## triclinic sodium vanadium oxide Na11V4O16 (space group P-1), neutral O vacancy defect (Va_O), under oxygen-rich conditions
ML-r2SCAN results
formation enthalpy: 0.28 eV